Estimates, from a fitted model

For each compound: ML-estimated volume resistivity [μΩ cm]; ML-estimated bulk modulus [GPa]
I4/mmm La2Au = 119 47
EuFe6NiSn4 = 134 100
Pr(Ge3Pd)4 = 109 100
Sr8Al5.59Si40.41 = 110 78
ErFe2P2 = 85 110
Pnma Ce3Pt = 244 37
Ba(NiGa)2 = 58 58
La2Bi = 241 51
LuLi2Sn = 39.4 53
Yb0.94Y0.06 = 37.6 18
BaTaO3 = 11.5 190
FeSbPO = 191 73
TbCu3B = 29.0 120
Co4AgAu = 16.7 160
Fd-3m RbRu2O6 = 471 120
Zr3GeC2 = 36.1 180
P6_3mc Y7Pd3 = 160 60
Tm0.8Ce0.2 = 91 39
LuCr3Mg2 = 79 69
Pr2SiRh2N = 131 140
YGeAs = 113 80
As5Rh4 = 168 160
CuNi2Se2 = 73 90
Al2Mo2C = 89 170